To the reader: each result here is what a machine-learned model estimates the named functional would give, not a calculation or measurement. Some random noise has been added.

Using surrogate HSE06 hybrid DFT, we find that the association energy (positive means attraction) for neutral pair from neutral constituents for the S-Ag pair (S_Ge–Ag_i) in diamond-cubic Ge is about 1.29 eV.
The surrogate HSE06 hybrid DFT result for the interstitial-to-cluster binding energy of the complex formed when interstitial Ni joins the As3V cluster in diamond cubic Si (Fd-3m, No. 227) (remark: all defects neutral) is 2.9 eV.
For the total binding energy (fully separated minus clustered, neutral charge states throughout) for the dopant-decorated vacancy SbN2V in Ge, the surrogate HSE06 hybrid DFT value is 5.4 eV.
Our surrogate HSE06 hybrid DFT estimate of the binding energy (positive if they attract) (between neutral defects) for an O interstitial neighboring a W interstitial (Oᵢ–Wᵢ) in zinc-blende GeSi (ordered alloy) is about 0.4 eV.
Applied to a nearest-neighbor Al_i–Mo_Ge pair in diamond-cubic Ge (Fd-3m, No. 227), surrogate HSE06 hybrid DFT gives the E_b (neutral pair from neutral constituents, positive if bound) as 1.8 eV.
The short answer is that the surrogate HSE06 hybrid DFT pair binding energy (neutral defects, > 0 is attractive) for the Se_Si-Nb_i complex in zinc-blende Si0.5Ge0.5 (No. 216, an ordered alloy) is about 0.65 eV.
Turning to the (Sc_{i} + Li_{i}) complex in diamond cubic silicon, the surrogate HSE06 hybrid DFT binding energy (positive if they attract) (between neutral defects) amounts to 0.93 eV.
For the (Be_Ge + S_i) complex in zinc blende SiGe (ordered alloy), we find the surrogate HSE06 hybrid DFT association energy (> 0 is attractive) for neutral pair from neutral constituents to be about 1.3 eV.
Note that the surrogate HSE06 hybrid DFT stepwise interstitial binding energy for the defect in diamond-cubic Ge (Fd-3m) made by adding one B atom in an interstitial position to the vacancy-dopant cluster Se3V (remark: all defects neutral) is 0.93 eV.
Our surrogate HSE06 hybrid DFT estimate of the binding energy (positive if they attract) (between neutral defects) for a substitutional vanadium atom next to a Pt interstitial in Si-I is about 1.2 eV.
Based on surrogate HSE06 hybrid DFT, the association energy (neutral defects, positive means attraction) for the (Se_Si + O_i) complex in Si is estimated at 1.04 eV.
Next is a dopant-vacancy complex of composition Mg3AlV in diamond-cubic Ge (Fd-3m), where surrogate HSE06 hybrid DFT puts the total association energy (energy released when the vacancy and all dopants come together, all species neutral) at 3.5 eV.
For the Sc-Au pair (Sc(i)–Au(i)) in zinc-blende SiGe (an ordered alloy), the E_bind for neutral defects (energy released on pairing) at the surrogate HSE06 hybrid DFT level of theory is about 1.6 eV.
Method: surrogate HSE06 hybrid DFT; property: association energy for neutral pair from neutral constituents (energy released on pairing); structure: the (Au$_{i}$ + Li$_{Ge}$) complex in diamond-cubic Ge; value: 3.0 eV.
For Br on Si's site next to C on Si's site in zinc-blende SiGe (F-43m, an ordered alloy), surrogate HSE06 hybrid DFT gives the pairing energy for neutral pair from neutral constituents (energy cost of separating the pair) as about 0.8 eV.
Q: What is the surrogate HSE06 hybrid DFT attachment energy (one extra neutral interstitial joining a neutral cluster, positive if bound) for the vacancy-dopant cluster Zn4V in diamond cubic silicon (Fd-3m, cubic) after capturing an extra Mo atom between lattice sites? A: about 2.24 eV.
The table lists the surrogate HSE06 hybrid DFT binding energy (positive if they attract) (between neutral defects) for the F–Y complex (F$_\text{Ge}$–Y$_\text{Ge}$) in zincblende SiGe (compositionally ordered alloy) as 3.17 eV.
Property: incremental interstitial binding energy; system: the defect in germanium (Ge) made by adding one Na atom in an interstitial position to the Bi2V cluster (remark: all defects neutral); surrogate HSE06 hybrid DFT value: about 0.8 eV.
